Estimated by a model fitted to DFT

ML-r2SCAN+rVV10 gives Sr₃V₂O₈(0001) covered by TiSi₂(001) [Fddd] (remark: this method failed a lab check: work of separation) an ideal work of separation of 0.9 J/m^2.
ML-r2SCAN+rVV10 gives MgPdF₆(0001) covered by Ba₃P₂O₈(0001) an ideal work of separation of 0.8 J/m^2.
ML-r2SCAN+rVV10 predicts that MgI₂(011̄1) covered by YSi(010) (remark: this method failed a lab check: work of separation) has an ideal work of separation of 0.8 J/m^2.
ML-r2SCAN+rVV10 predicts that HfC(100) covered by Zr(101̄1) has an ideal work of separation of 3.2 J/m^2.
ML-r2SCAN+rVV10 predicts that Pm-3m LaZn(110) on I4/mmm Mn2Au(110) has an ideal work of separation of 2.2 J/m^2.
ML-r2SCAN+rVV10 predicts that Mg(0001) bonded to brookite-type TiO₂(110) (remark: this method failed a lab check: a work of adhesion's change between two substrates) has an ideal work of separation of 1.5 J/m^2.
ML-r2SCAN+rVV10 gives As₂S₃(010) covered by TiCoSb(110) an ideal work of separation of 1.5 J/m^2.
ML-r2SCAN+rVV10 gives Al(111) bonded to MgB₂(101̄1) (remark: this method has passed no lab check, and failed one on pairs that react) an ideal work of separation of 2.1 J/m^2.